Estimated by a model fitted to DFT

compound	system	functional	binding energy with the Fermi level at mid-gap [eV]
monoclinic HfO2	As_O-Ca_Hf pair	surrogate HSE06	0.17